Learned estimates of DFT results (not calculations).

[ML-r2SCAN+U] orthorhombic Cd1 Cr1 Fe1 O4 (space group Imma, orthorhombic), neutral vacant O site, O-rich: energy of formation = 4.29 eV
[ML-r²SCAN] monoclinic Bi4 Se1 Te5 (space group P2/m, monoclinic), neutral vacant Bi site, Bi-rich: energy of formation = 1.86 eV
[ML-r²SCAN] tetragonal Hf1 Pd3 (space group I4/mmm, tetragonal), neutral vacant Hf site, Hf-rich: energy of formation = 4.23 eV
[ML-r2SCAN+rVV10] tetragonal Cs1 Hf1 K1 Se3 (space group P4₁22, tetragonal), neutral vacant Cs site, Cs-rich: energy of formation = 3.68 eV
[ML-r2SCAN+U] monoclinic Al1 Fe1 O5 P1 (space group P2₁/c, monoclinic), neutral vacant O site, O-rich: energy of formation = 5.18 eV
[ML-r²SCAN] orthorhombic yttrium monocarbide (space group Pna2₁, orthorhombic), neutral vacant Y site, Y-rich: energy of formation = 3.76 eV
[ML-r²SCAN] orthorhombic Be2 N3 V1 (space group Cmc2₁, orthorhombic), neutral vacant N site, N-rich: energy of formation = 2.92 eV
[ML-r²SCAN] trigonal Ge5 La12 Pd3 S36 V2 (space group P3, trigonal), neutral vacant S site, S-rich: energy of formation = 1.32 eV